Approximate values from a learned model for possibly hypothetical materials:

Within ML-r2SCAN, Sc₂ZrPd₄Ge₄ (Immm) is found to have a predicted E_gap of 0.00 eV.

K₂AgWO₃F₃ (R3) was studied in ML-r²SCAN+rVV10, where its predicted E_gap equals 3.19 eV.